Estimates from a network trained on simulations (not simulated directly):

an ML model of a dielectric-dependent hybrid + SOC gives LaAl0.25In0.75O3/La0.5Y0.5ScO3 on K0.5Ag0.5NbO3(001) (remark: this method failed a lab check) a valence-band offset (LaAl₀.₂₅In₀.₇₅O₃ minus La₀.₅Y₀.₅ScO₃) of 0.23 eV.
an ML model of a dielectric-dependent hybrid + SOC predicts that the β-AlGaO₃/β-(InₓGa₁₋ₓ)₂O₃ (x = 0.25) heterojunction, coherently strained to (−201)-oriented β-AlGaO₃ (remark: this method failed a lab check) has a valence-band offset (β-AlGaO₃ minus β-In₀.₅Ga₁.₅O₃) of -0.59 eV.
an ML model of a dielectric-dependent hybrid + SOC predicts that LaAlO3/YAl0.25In0.75O3 on SrTiO3(001) (remark: this method failed a lab check) has a valence-band offset (LaAlO₃ minus YAl₀.₂₅In₀.₇₅O₃) of -0.07 eV.
an ML model of a dielectric-dependent hybrid + SOC predicts that the β-(AlₓGa₁₋ₓ)₂O₃ (x = 0.625)/β-(AlₓGa₁₋ₓ)₂O₃ (x = 0.75) heterojunction, coherently strained to (−201)-oriented β-Al₀.₂₅Ga₁.₇₅O₃ (remark: this method failed a lab check) has a valence-band offset (β-Al₁.₂₅Ga₀.₇₅O₃ minus β-Al₁.₅Ga₀.₅O₃) of 0.09 eV.
an ML model of a dielectric-dependent hybrid + SOC gives LaGa0.25Sc0.75O3/CaSnO3 on AgTaO3(001) (remark: this method failed a lab check) a valence-band offset (LaGa₀.₂₅Sc₀.₇₅O₃ minus CaSnO₃) of 0.85 eV.
an ML model of a dielectric-dependent hybrid + SOC predicts that β-Al0.5In0.5GaO3/β-Al0.75In0.25GaO3 on β-Al0.5Ga1.5O3(001) (remark: this method failed a lab check) has a valence-band offset (β-Al₀.₅In₀.₅GaO₃ minus β-Al₀.₇₅In₀.₂₅GaO₃) of 0.29 eV.
an ML model of a dielectric-dependent hybrid + SOC gives the PbSn₀.₇₅Ti₀.₂₅O₃/BiAl₀.₂₅Sc₀.₇₅O₃ interface grown on KTa₀.₂₅Sb₀.₇₅O₃(001) (remark: this method failed a lab check) a valence-band offset (PbSn₀.₇₅Ti₀.₂₅O₃ minus BiAl₀.₂₅Sc₀.₇₅O₃) of -0.17 eV.
an ML model of a dielectric-dependent hybrid + SOC predicts that the β-Al₀.₅In₀.₂₅Ga₁.₂₅O₃/β-Al₁.₂₅In₀.₂₅Ga₀.₅O₃ heterojunction, coherently strained to (010)-oriented β-Al₁.₂₅Ga₀.₇₅O₃ (remark: this method failed a lab check) has a valence-band offset (β-Al₀.₅In₀.₂₅Ga₁.₂₅O₃ minus β-Al₁.₂₅In₀.₂₅Ga₀.₅O₃) of 0.29 eV.
an ML model of a dielectric-dependent hybrid + SOC predicts that the PbZrₓTi₁₋ₓO₃ (x = 0.25)/BaₓSr₁₋ₓTiO₃ (x = 0.5) heterojunction, coherently strained to (001)-oriented LaInO₃ (remark: this method failed a lab check) has a valence-band offset (PbZr₀.₂₅Ti₀.₇₅O₃ minus Ba₀.₅Sr₀.₅TiO₃) of 0.50 eV.
an ML model of a dielectric-dependent hybrid + SOC predicts that the β-Al₁.₂₅In₀.₅Ga₀.₂₅O₃/β-Al₁.₂₅In₀.₂₅Ga₀.₅O₃ heterojunction, coherently strained to (−201)-oriented β-Ga₂O₃ (remark: this method failed a lab check) has a valence-band offset (β-Al₁.₂₅In₀.₅Ga₀.₂₅O₃ minus β-Al₁.₂₅In₀.₂₅Ga₀.₅O₃) of 0.24 eV.
an ML model of a dielectric-dependent hybrid + SOC predicts that the β-Ga₂O₃/β-Al₀.₇₅In₀.₅Ga₀.₇₅O₃ heterojunction, coherently strained to (−201)-oriented β-Al₀.₅Ga₁.₅O₃ (remark: this method failed a lab check) has a valence-band offset (β-Ga₂O₃ minus β-Al₀.₇₅In₀.₅Ga₀.₇₅O₃) of -0.34 eV.
an ML model of a dielectric-dependent hybrid + SOC gives the La₀.₅Bi₀.₅Ga₀.₅In₀.₅O₃/BiInO₃ heterojunction, coherently strained to (001)-oriented LaScO₃ (remark: this method failed a lab check) a valence-band offset (La₀.₅Bi₀.₅Ga₀.₅In₀.₅O₃ minus BiInO₃) of -0.22 eV.